At the ML-r2SCAN level, Re solute in Cu at 700 K shows a free energy change per solute atom on segregation from the bulk to grain boundaries of -0.3 eV.
At the ML-r2SCAN level, Zn solute in Ni at 600 K shows a free energy change per solute atom on segregation from the bulk to grain boundaries of -0.2 eV.